Crystal & Space group & Case & Theory & Remark & Result \\
\hline
Mg6Th4Si2As9P3 & Cc & evaluated at temperature T = 300 K & ML-DFT-r2SCAN & - & isotope-pure lattice thermal conductivity (LTC) 1.80 W m-1 K-1 \\
Pr3Sn5 & Cmcm & (130) surface & ML-DFT-r2SCAN & - & work function φ 3.68 eV \\
ZnVZr2F14 & Pbcn & - & ML-r2SCAN+U and HSE06 & - & ε(0) 8.3 \\
Cmc21 Si2N2O(110) covered by F-43m ZrCoBi(100) & - & - & ML-r2SCAN+rVV10 & this method failed a lab check & work of interfacial separation 1.94 J/m2 \\
NiRb2N2(11-20) surface & P-3m1 & - & ML-r2SCAN+rVV10 & - & surface energy 0.35 J/m2 \\
In0.4375Al0.25Ga0.3125As0.5P0.5/Ga0.4375In0.5625As interface on InP(001) & - & - & ML-HSE06+SOC & this method failed a lab check & conduction band offset of In0.5625Ga0.4375As with respect to In0.4375Al0.25Ga0.3125As0.5P0.5 -0.52 eV \\
Zr7Te6 & P63/mmc & - & ML-DFT-PBEsol & - & bulk modulus K 106 GPa \\
P-31m Ta2N(10-10) covered by P4/mmm TiAl(110) & - & - & ML-r2SCAN+rVV10 & this method failed a lab check & work of interfacial separation 3.82 J/m2 \\
YGaN2 & P63/mmc & neutral N vacancy, N-rich & ML-DFT-r2SCAN & - & formation energy E_f 2.43 eV \\
CuLi2Sb2Te5 & P21/m & - & ML-HSEsol & - & predicted band gap 0.00 eV \\
ZrPd3/GaN(0001) & - & - & ML-DFT-r2SCAN & - & interfacial energy σ 1.54 J/m2 \\
ZnKBr2 & Ccc2 & - & ML-r2SCAN+rVV10 & - & electron effective mass m* 0.48 m₀ \\
glassy Sb–Se–S (30 at.% Sb, 55 at.% Se and 15 at.% S) & - & - & ML-r2SCAN with HSE06's shift & a learned potential made the glass; this method failed a lab check & predicted Tauc gap 1.26 eV \\
Ba2Pb2ZnO7 & P-421m & - & ML-DFT-r2SCAN & - & ε(0) 13.5 \\
SnV4KTe6 & P-3m1 & - & ML-r2SCAN+rVV10 & - & bulk modulus K 43.3 GPa \\
Sr2GeBiSe2(110) surface & Cmc21 & - & ML-DFT-r2SCAN & - & surface energy 0.38 J/m2 \\
MnP2S6 & C2/c & (110) surface & an ML model of the study of adsorption in HSE06 (starting from r2SCAN+rVV10's structures) & - & HSE06-calculated oxygen adsorption energy ΔE_O 1.73 eV \\
CdCu16Sr7O24 & P2/m & - & ML-r2SCAN+U & - & predicted band gap 1.36 eV \\
Ga3NiO3 & Cm & - & ML-DFT-r2SCAN & without LO-TO splitting & highest-frequency Γ mode without LO–TO splitting 643 1/cm \\
RuTaAs & F-43m & point defect S_As & ML-r2SCAN with HSE06 band edges & further charges may be stable & acceptor ionization energy (-1/0) 1.37 eV \\
YCrOS2 & C2/m & - & ML-DFT-r2SCAN & - & electron effective mass m* 1.23 m₀ \\
Ga3Pd8Th3 & C2/m & - & ML-DFT-r2SCAN & - & bulk modulus K 133 GPa \\
K4RaNb5O15 & C2/m & (100) surface & ML-DFT-r2SCAN & - & surface energy 0.87 J/m2 \\
monolayer ZrNCl on TaSe2 & - & - & ML-r2SCAN+rVV10 with HSE06 band edges & this method failed a lab check & n-type Schottky barrier 0.99 eV \\
glassy Ge–As–Sb–Te (25 at.% Ge, 13 at.% As, 9 at.% Sb and 53 at.% Te) & - & - & ML-r2SCAN+rVV10 & a learned potential made the glass & Young's modulus (Y) 22.9 GPa \\
TaScN(001) surface & P4/nmm & - & an ML model of the study of adsorption in HSE06 (starting from r2SCAN's structures) & - & HSE06-calculated hydrogen adsorption energy ΔE_H -0.19 eV \\
Al0.625Ga0.375As0.375P0.625/AlAs interface on AlAs0.1875Sb0.8125(001) & - & - & ML-HSE06+SOC & this method failed a lab check & conduction band offset of AlAs with respect to Al0.625Ga0.375As0.375P0.625 0.20 eV \\
Be4Zn3O7 & R-3c & - & ML-DFT-r2SCAN & without LO-TO splitting & highest-frequency Γ mode without LO–TO splitting 915 1/cm \\
SrLaAuS3 & Cmcm & - & ML-DFT-HSE06 & - & clamped-ion dielectric permittivity ε(∞) 6.05 \\
Fe3Tc on top of HfSiO4 & - & - & ML-DFT-r2SCAN & a learned potential made the glass & work of adhesion W_ad for rigid separation 1.46 J/m2 \\
P-4m2 InGaAs2(112) [zincblende (110)] on a P63/mmc CuAlO2(10-10) substrate & - & - & ML-r2SCAN+rVV10 with HSE06 band edges & - & valence band offset of InGaAs2 with respect to CuAlO2 1.49 eV \\
glassy Ge-Al-Sr-Sc-O-N (cation ratio Ge:Al:Sr:Sc = 42:28:27:3, N/(N+O) = 0.34) & - & - & ML-DFT-r2SCAN & a learned potential made the glass & per-atom formation energy -2.14 eV/atom \\